Estimated by a model fitted to DFT

* alpha-alumina, complex of an iodine atom occupying an oxygen lattice site and a sulfur atom occupying an oxygen lattice site (IO–SO): ML-HSE06 hybrid DFT binding energy (positive if they attract) (I_O(+1) + S_O(+1) → I_O–S_O(+2)) 0.47 eV
* cubic zinc telluride, complex of an oxygen atom occupying a tellurium lattice site and the zinc vacancy (OTe–VZn): ML-HSE06 hybrid DFT binding energy (positive if they attract) (O_Te(0) + v_Zn(0) → O_Te–v_Zn(0)) 0.47 eV
* alpha-quartz silica (P3$_{2}$21), complex of a tellurium atom occupying an oxygen lattice site and the oxygen vacancy (TeO–VO): ML-predicted HSE06 hybrid DFT binding energy (positive if they attract) (Fermi level at the valence band's top) -0.74 eV
* IGZO (P2/m), complex of a germanium atom occupying a zinc lattice site and an yttrium atom occupying an indium lattice site (GeZn–YIn), an ordered alloy: ML-predicted HSE06 hybrid DFT binding energy (positive if they attract) (Ge_Zn(+2) + Y_In(0) → Ge_Zn–Y_In(+2)) 0.05 eV
* zinc-blende gallium antimonide (F$\bar{4}$3m), complex of a fluorine atom occupying an antimony lattice site and a zinc atom occupying a gallium lattice site (FSb–ZnGa): estimated HSE06 hybrid DFT binding energy (positive if they attract) (F_Sb(0) + Zn_Ga(-1) → F_Sb–Zn_Ga(-1)) 0.41 eV
* 2H-WSe2 (P63/mmc), B on W's site next to Se on W's site: ML-estimated HSE06 hybrid DFT binding energy (positive if they attract) (between neutral defects) 0.34 eV
* h-boron nitride, complex of a phosphorus atom occupying a nitrogen lattice site and a sulfur atom occupying a nitrogen lattice site (PN–SN): ML-predicted HSE06 hybrid DFT binding energy (positive if they attract) (between neutral defects) 0.17 eV
* rock-salt magnesium oxide, complex of a carbon atom occupying an oxygen lattice site and a lithium atom occupying a magnesium lattice site (CO–LiMg): estimated HSE06 hybrid DFT binding energy (positive if they attract) (C_O(-2) + Li_Mg(-1) → C_O–Li_Mg(-3)) -1.04 eV
* beta-Ga2O3 (C2/m), Fe on Ga's site next to Si on Ga's site: ML-HSE06 hybrid DFT binding energy (positive if they attract) (Fermi level at mid-gap) 0.02 eV
* rhombohedral LaAlO3 (R-3c), Fe on Al's site next to a vacancy of O: ML-predicted HSE06 hybrid DFT binding energy (positive if they attract) (Fe_Al(+1) + v_O(+2) → Fe_Al–v_O(+3)) 0.08 eV
* monoclinic zirconia, complex of a rhenium atom occupying a zirconium lattice site and a rhenium atom occupying a zirconium lattice site (ReZr–ReZr): ML-HSE06 hybrid DFT binding energy (positive if they attract) (Re_Zr(+1) + Re_Zr(+2) → Re_Zr–Re_Zr(+3)) -0.04 eV
* wurtzite zinc oxide, complex of a molybdenum atom occupying a zinc lattice site and a niobium atom occupying a zinc lattice site (MoZn–NbZn): ML-estimated HSE06 hybrid DFT binding energy (positive if they attract) (between neutral defects) -0.2 eV